Approximate values: calculated results with some random noise added.

Applied to a defect pair of substitutional N on the O site and an O vacancy in HfSiO4 (I41/amd), approximate PBE0 gives the transition level above valence band (+1/-1) as 4.6 eV.
When a defect pair of substitutional B on the Si site and antisite Si on the Hf sublattice in zircon-type HfSiO4 is treated with approximate HSE, the binding energy (positive if they attract) (between neutral defects) is 1.5 eV.
With the approximate r2SCAN+rVV10 functional, the work of separation for Ag(001) on PtSi(210) (MnP structure) works out to about 2.43 J/m².
For an O interstitial in bixbyite In2O3, approximate HSE gives the transition level above valence band (+1/0) as 1.00 eV.
This section concerns vacancy-assisted diffusion of substitutional Ga on Ti sites in Ti (P63/mmc, hcp), whose solute-vacancy binding energy (positive if they attract) in approximate r²SCAN is -0.01 eV.
The approximate r2SCAN+rVV10 with HSE06 band edges result for the conduction offset (film less substrate) of Cmcm Sr2Ta2O7(010) on Fd-3m Ge(110) is -0.48 eV.
The approximate HSE data give the binding energy (positive if they attract) (between neutral defects) for a defect pair of substitutional B on the Mg site and substitutional Na on the Mg site in periclase (MgO) as 6.32 eV.
Note on ZrNBr on MoSe2: electron barrier from the lower sheet into the upper with approximate r2SCAN+rVV10 with HSE06 band edges is -0.4 eV.
The approximate r²SCAN metastable transition level above valence band (+1/0) for a defect pair of substitutional N on the O site and substitutional Nb on the Zr site in m-ZrO2 is about 0.35 eV.
Entry for substitutional Pb on Ge or Si sites at the Si0.5Ge0.5/Si(111) interface (1.95×10¹⁴ per cm²) (remark: the alloy is an ordered stand-in): approximate HSE segregation energy (from the interior of Si) = -0.1 eV.
The approximate HSE value of the binding energy (positive if they attract) (Fermi level at the conduction band's bottom) for an oxygen–zinc divacancy in wurtzite ZnO (P63mc) is about 1.05 eV.
System: vacancy-assisted diffusion of substitutional Pd on Pt sites in Pt (Fm-3m, fcc); functional: approximate r²SCAN; activation energy of diffusion: about 1.63 eV.
Approximate r2SCAN+rVV10 predicts the work of separation for the cubic CoSi2(110)/pyroxene-type BiGaO3(001) interface (remark: this method failed a lab check: work of separation) to be 2.0 J/m².
Going by approximate r2SCAN+rVV10 with HSE06 band edges, the electron barrier for rutile-structured GeO2(101) covered by Ir(111) should be about 0.87 eV.
For reference, the approximate r²SCAN migration barrier (in all three dimensions) for vacancy-assisted diffusion of substitutional Mg on Zn sites in ZnTe (F-43m, zinc-blende, doubly negative) is 1.83 eV.
Modelling selenium substituted for arsenic at the interface of Al0.25Ga0.75As grown on GaAs(001) (1.56×10¹⁴ per cm²) with approximate r²SCAN, one finds that the segregation energy (from the interior of GaAs) is -0.07 eV.
